Estimates, from a fitted model

For each compound: ML-estimated band gap energy [electron-volts]; ML-estimated melting point [K]
KMgPO4 | 7.4 1400
Ba2BInS5 | 3.0 1300
NbCl1.2OF0.8 | 1.6 1000
Fe0.05Zn0.95H4N2 | 3.7 680
As0.6P0.4 | 0.21 890
TaCe3Ni6Mo9O31 | 1.1 1700
CsPb0.05Sn0.95I3 | 1.3 750
Mo0.8Te0.2O2 | 1.5 1100
Ag0.65Eu0.0135Bi0.4365I2 | 1.6 640
Ba2Mg2Sb2Se | 0.9 1500
SnB12O20 | 5.3 1100
Co3Eu2S2 | 0.8 1500
CaTaS2N | 1.4 1700
TiCdSe3 | 0.64 1200
Sr0.41Cd2.59P2 | 1.1 1200
Cd4Ga0.0008Co0.0043GeS6 [Cc] | 2.5 1300
CdAsSe3 | 1.8 840
Mo0.05Sb0.95O2 | 3.1 1300
Bi2Te2.49S0.51 | 0.25 860
Rb4Ge3Bi6S17 | 1.7 970
Cs0.25K0.75SmCdO3 | 3.7 1700
Sn2GeSe2S2 | 1.5 830
Sc0.0112Al0.5488Sn0.03Ga0.41N | 4.3 2100
Cs2NaMnBr6 | 2.2 780
EuCu2BaS4 | 1.6 1300
Er0.06Fe1.94O3 | 2.1 1700
BaRbCO3F | 6.2 1300
Cs6Gd2Tl2Se7 | 2.3 1100
MnZnCr2O6 | 1.7 1700
La3In0.64Ga0.36Sn0.5S7 | 2.4 1600
BiSeBr0.95Cl0.05 | 1.5 770
Sr0.03Ca3.97LuO10B3 | 6.4 1800